{"compound": "Im-3m V(110) on Pnma SrHfO3(001)", "method": "ML-r²SCAN+rVV10 with HSE06 band edges", "remark": "this method failed a lab check", "Schottky barrier to the conduction band [eV]": 1.0}
{"compound": "trigonal Al4C3(01-12) surface", "space_group": "No. 164", "method": "ML-DFT-r2SCAN", "valence band maximum below the vacuum level [eV]": 4.2}
{"compound": "cubic Ge3As4O12(3 1 0) surface", "space_group": "No. 220", "system": "from the bulk band edges", "method": "ML-DFT-r2SCAN", "valence band maximum below the vacuum level [eV]": 7.2}
{"compound": "Ba3Ho2O5Cl2", "space_group": "I4/mmm", "system": "Ba and Cl on each other's sites, charge: 0", "method": "ML-DFT-r2SCAN", "formation energy of a close antisite pair [eV]": 5.1}